{"compound": "PrYSiO4Te", "space_group": "Pbcm", "method": "ML-HSE06 hybrid DFT", "electronic permittivity": 5.08}
{"compound": "SrLaZrSbO₄N₂", "space_group": "#7", "method": "ML-HSE06 hybrid DFT", "electronic permittivity": 4.95}
{"compound": "ZrBiTe₂RuRh", "space_group": "#216", "method": "ML-r2SCAN meta-GGA", "electronic permittivity": 20.8}
{"compound": "RhAg(CN)₄", "space_group": "#12", "method": "ML-r2SCAN meta-GGA", "electronic permittivity": 3.08}
{"compound": "Tl₃SbSe₄", "space_group": "#161", "method": "ML-HSEsol", "electronic permittivity": 8.6}
{"compound": "P₂TeGe₂", "space_group": "#14", "method": "ML-r2SCAN meta-GGA", "electronic permittivity by r2SCAN": 12.4}
{"compound": "Fe₆O₅F₇", "space_group": "#5", "method": "ML-HSE06 hybrid DFT", "electronic permittivity": 4.23}
{"compound": "SrLaAsTe", "space_group": "R3m", "method": "ML-r2SCANh", "electronic permittivity": 7.73}